Machine-learning estimates, not calculations

We ran surrogate r2SCAN+rVV10 on a film of C11b TaNi2(112) on tetragonal InGaAs2(100) [zincblende (110)] (remark: this method failed a lab check: work of separation) and found that its work of separation is 2.23 J/m².